Machine-learning estimates, not calculations

estimated HSE06 hybrid DFT predicts that the (C_O–K_i) defect complex in rutile germania (remark: shallow levels aren't counted) has a (3+/+) level's depth below the conduction band minimum of 2.25 eV.
surrogate HSE06 hybrid DFT gives the (Mg_Ga–N_O) defect complex in monoclinic IGZO (InGaZnO4) [P2/m, no. 10] (compositionally ordered alloy) a complex binding energy (positive = bound) for neutral pair from neutral constituents of 0.52 eV.
ML-HSE06 hybrid DFT gives Nb on Ga's site next to Se on As's site in zinc-blende GaAs [F-43m] (remark: shallow levels aren't counted) a (2+/+) level relative to the valence band maximum of 0.16 eV.
ML-HSE06 hybrid DFT gives Na on Al's site next to interstitial Fe in wurtzite AlN [P63mc] a complex binding energy (positive = bound) for (Na_Al-Fe_i)^{2-} formed from Na_Al^{2-} + Fe_i^{0} of 0.49 eV.
ML-predicted HSE06 hybrid DFT gives Lu on Si's site next to a vacancy of N in beta-Si3N4 [P63/m] a complex binding energy (positive = bound) for (Lu_Si-V_N)^{2+} formed from Lu_Si^{-} + V_N^{3+} of 3.95 eV.
ML-HSE06 hybrid DFT predicts that the (Nb_Hf–Ta_Hf) defect complex in monoclinic hafnia has a complex binding energy (positive = bound) for neutral pair from neutral constituents of 0.37 eV.
ML-HSE06 hybrid DFT predicts that the (N_O–Li_i) defect complex in hexagonal lanthana [P-3m1, no. 164] (remark: shallow levels aren't counted) has a (0/2-) level relative to the valence band maximum of 5.18 eV.
surrogate r2SCAN meta-GGA predicts that Pt migration by the interstitial mechanism in Si2N2O [Cmc21] (orthorhombic, charge +2) has a migration barrier of 0.85 eV.
estimated HSE06 hybrid DFT gives the (W_Al–Y_Al) defect complex in alpha-aluminum oxide [R-3c, no. 167] a complex binding energy (positive = bound) for (W_Al-Y_Al)^{2-} formed from W_Al^{2-} + Y_Al^{0} of 0.56 eV.
estimated HSE06 hybrid DFT predicts that the (O_S–Cl_i) defect complex in molybdenite (molybdenum disulphide) [P6_3/mmc, no. 194] has a complex binding energy (positive = bound) for Fermi level in the middle of the gap of 0.62 eV.
estimated r2SCAN meta-GGA gives lanthanum interstitial migration in aluminum arsenide (AlAs) (3+ charge state) a migration barrier of 1.52 eV.
ML-estimated HSE06 hybrid DFT predicts that Ge on Y's site next to Sb on Y's site in cubic Y2O3 [Ia-3] has a complex binding energy (positive = bound) for Fermi level at the conduction band minimum of -0.58 eV.
ML-HSE06 hybrid DFT predicts that V_Zn-mediated Be_Zn diffusion in zinc telluride (ZnTe) (2- charge state) has a migration barrier of 1.51 eV.
ML-estimated HSE06 hybrid DFT predicts that the (Cl_C–Sb_C) defect complex in cubic carbon (C) [Fd-3m, no. 227] has a complex binding energy (positive = bound) for (Cl_C-Sb_C)^{+} formed from Cl_C^{0} + Sb_C^{+} of 1.21 eV.
ML-estimated HSE06 hybrid DFT predicts that the (Co_i–Cu_i) defect complex in silicon (Si) (remark: shallow levels aren't counted) has a (2+/+) level relative to the valence band maximum of 0.55 eV.
surrogate HSE06 hybrid DFT gives the (Ta_Zn–Li_i) defect complex in zinc(II) selenide (ZnSe) a complex binding energy (positive = bound) for neutral pair from neutral constituents of 0.74 eV.